Surrogate-model predictions

{"compound": "P-3m1 Ta2C(01-11) on P-3m1 SnS2(0001)", "method": "ML-predicted r2SCAN+rVV10", "remark": "this method failed a lab check: work of separation", "interfacial work of separation [J m⁻²]": 2.48}
{"compound": "Ce (001) on a CaO (110) substrate", "method": "ML-predicted r2SCAN+rVV10", "remark": "this method failed a lab check: a work of adhesion's change between two substrates", "interfacial work of separation [J m⁻²]": 1.67}
{"compound": "Fe (111) grown on Ba2BiSbO6 (10-14)", "method": "ML-predicted r2SCAN+rVV10", "remark": "this method failed a lab check: work of separation", "interfacial work of separation [J m⁻²]": 1.79}
{"compound": "AgInS2 (101) grown on Ag2BaSnS4 (100)", "method": "ML-predicted r2SCAN+rVV10", "interfacial work of separation [J m⁻²]": 0.64}
{"compound": "CrSb (10-10) grown on SrZn2As2 (10-11)", "method": "ML-predicted r2SCAN+rVV10", "remark": "this method failed a lab check: work of separation", "interfacial work of separation [J m⁻²]": 0.45}
{"compound": "P2O5 (100) grown on CdAs2O6 (10-10)", "method": "ML-predicted r2SCAN+rVV10", "interfacial work of separation [J m⁻²]": 0.3}
{"compound": "Ca4Bi2O (001) grown on CsPbF3 (110)", "method": "ML-predicted r2SCAN+rVV10", "interfacial work of separation [J m⁻²]": 0.61}
{"compound": "CoSn2 (100) grown on ZnO (0001)A", "method": "ML-predicted r2SCAN+rVV10", "remark": "this method failed a lab check: work of separation", "interfacial work of separation [J m⁻²]": 1.76}